# Properties predicted by machine learning for real and hypothetical materials

Formula & Space group & Case & Functional & Remark & Result \\
\hline
Mg2La on GaAs(001) & - & - & ML-r²SCAN & - & interface energy -1.52 J/m² \\
Sc6Rb2O & Fm-3m & (311) surface & ML-r²SCAN & - & work function 2.59 eV \\
Cu$_2$O(110) with an OsP$_2$(101) overlayer & - & - & ML-r2SCAN+rVV10 & this method failed a lab check & work of separation 2.08 J/m² \\
SrNb$_2$O$_6$ & Amm2 & - & ML-r2SCAN+U & without LO-TO splitting & highest zone-center phonon 868 cm⁻¹ \\
Ba$_4$AgInO(130) slab & Cmcm & - & ML-BEEF-vdW, on RPBE's structures & - & adsorption energy of H by BEEF-vdW -0.50 eV \\
KLi$_2$TlPo$_2$As$_2$ & Cmc2$_1$ & - & ML-r²SCAN & - & predicted band gap 0.44 eV \\
LaYGe$_2$O$_7$ & P4/mmm & - & ML-r2SCAN, quasi-harmonic to first order & - & mean linear thermal expansion at 300 K by r2SCAN 6.5 10⁻⁶/K \\
ScPtC$_2$(110) slab & P4/nmm & - & ML-r²SCAN & - & adsorption energy of S by r2SCAN -2.00 eV \\
RhTi2Se4 & C2/m & (20-1) surface & ML-RPBE & - & adsorption energy of CO by RPBE -0.99 eV \\
amorphous Se$_{0.59}$As$_{0.22}$Sb$_{0.19}$ & - & - & ML-r2SCAN with HSE06's shift & a learned potential made the glass; this method failed a lab check & predicted Tauc gap 1.44 eV \\
amorphous Al72Fe23K5 oxide & - & - & ML-r²SCAN & a learned potential made the glass & static dielectric constant 9.6 \\
Sn$_2$GeOsS$_4$ & P-1 & - & ML-r²SCAN & without LO-TO splitting & highest zone-center phonon 368 cm⁻¹ \\
WSe$_2$ monolayer/SmO$_{1.29}$P$_{0.14}$ interface & - & - & ML-r2SCAN with hybrid band edges & a learned potential made the glass; this method failed a lab check; 4f levels left out & electron barrier 2.53 eV \\
ZnSnSb$_2$(100) with a Cu$_2$SnTe$_3$(010) overlayer & - & - & ML-r2SCAN+rVV10 & this method failed a lab check & work of separation 0.59 J/m² \\
KTaO3 & R-3 & (0001) surface & ML-LDA & - & ionization energy 4.15 eV \\
amorphous Y43Sr40Ga17 oxide & - & - & ML-r²SCAN & a learned potential made the glass & predicted gap with tail states 3.53 eV \\
TcLa on amorphous ZrO2 & - & - & ML-r²SCAN & a learned potential made the glass & unrelaxed work of separation 3.15 J/m² \\
Sr$_3$Zr$_4$Ge(AsO$_4$)$_8$ & Cm & - & ML-r²SCAN & - & shear modulus 31.0 GPa \\
Ba$_{0.5}$Sr$_{0.5}$Zr$_{0.5}$Ti$_{0.5}$O$_3$/NaTaO$_3$ (substrate: KNbO$_3$(001)) & - & - & an ML model of a dielectric-dependent hybrid+SOC & this method failed a lab check & electron barrier from the first layer into the second -0.28 eV \\
LaPdAl$_2$ & Pmma & - & ML-GGA-PBEsol & - & predicted band gap 0.00 eV \\
FePd$_3$Ni$_4$(101) slab & I4/mmm & - & ML-r²SCAN & - & surface energy 2.07 J/m² \\
Y4Ga9Ge3Os2Rh6 & C2 & (001) surface & ML-r²SCAN & - & work function 4.14 eV \\
In$_6$WO$_{12}$ & R-3 & Hf replacing O (HfO), growth conditions giving the lowest defect formation energy & ML-r2SCAN with HSE06 band edges & further charges may be stable & formation energy with Fermi level in mid gap 0.83 eV \\
Al(111) bonded to TiC(001) & - & - & ML-r2SCAN+rVV10 & this method failed a lab check & work of separation 2.14 J/m² \\